Within ML-r²SCAN+rVV10, the cubic K2SiF6 (110)/tetragonal Cu2ZnGeS4 (110) interface (remark: this method failed a lab check) is found to have a work of interfacial separation of 0.26 J/m^2.